tetragonal CeAlP3 (I4mm) was studied in ML-r²SCAN, where its C12 equals 53 GPa.
Within ML-r²SCAN+U, NiCo2(P2O7)2 (C2) is found to have a C12 of 72 GPa.
monoclinic strontium selenite (P2_1/m) was studied in ML-r²SCAN, where its C12 equals 38 GPa.
trigonal GaRuF6 (P-31c) was studied in ML-r²SCAN, where its C12 equals 28 GPa.